{"compound": "Zr2BiMnO6", "space_group": "P21/m", "method": "ML-r²SCAN+U", "E_form [eV atom⁻¹]": -2.81}
{"compound": "amorphous Hf62Si31Al7 oxide", "method": "ML-r²SCAN", "remark": "a learned potential made the glass", "static dielectric constant": 12.1}
{"compound": "MgCoSi2O6", "space_group": "C2/c, No. 15", "method": "ML-r²SCAN+U and HSE06", "static dielectric constant κ": 7.1}
{"compound": "CrTi3Se6S2", "space_group": "Cm", "system": "(010) surface", "method": "ML-r²SCAN+rVV10", "γ_surf [J/m^2]": 0.58}